amorphous Si58Te42 / ML-r2SCAN with HSE06's shift (remark: a learned potential made the glass; this method failed a lab check) / predicted Tauc band gap: 1.07 eV
Sc8Rh2Al (Imm2), neutral Sc-site vacancy (V_Sc), Sc-rich / ML-r²SCAN / energy of formation: 1.45 eV
Ca12La8Sc3Ta2Pt2Au3 (R3m) / ML-r²SCAN (remark: without LO-TO splitting) / highest-frequency Γ mode without LO–TO splitting: 210 cm⁻¹
TbZn2PN4(11-21) surface (P3121) / ML-r²SCAN (remark: 4f levels left out) / E_vac − E_VBM: 4.60 eV
BiSc3(SmO3)4 (R-3), (0001) surface / ML-r²SCAN / E_surf: 1.07 J/m2
amorphous 45.1La2O3-31.9Ta2O5-23TiO2 (mol%) / ML-r²SCAN (remark: a learned potential made the glass) / energy of formation: -3.29 eV/atom
AgBiO2 (R-3m), O on Bi's site, in the growth that favours it most / ML-r2SCAN with HSE06 band edges (remark: further charges may be stable) / defect formation energy E^f for a mid-gap Fermi level: 2.51 eV
amorphous SiO2/HfO2 with an oxide layer of 50% Al and 50% B / ML-r²SCAN (remark: a learned potential made the glass; this method failed a lab check; the HfO2 is largely crystalline) / threshold voltage shift: 0.027 V